Task: estimate the ML-r2SCAN+rVV10 result for InTlRb2Br4 (C2).
Answer: valence band DOS mass 3.34 mₑ

Q: What does ML-r2SCAN give for MgVTeO6 (P-31c)?
A: The valence band DOS mass is 9.0 mₑ.

Q: What does ML-r2SCAN give for AgMg3Ca2Sr3F20 (P1)?
A: The valence band DOS mass is 11.6 mₑ.

Task: estimate the ML-r2SCAN+rVV10 result for C6H8RaN6O8 (P-1).
Answer: valence band DOS mass 12.0 mₑ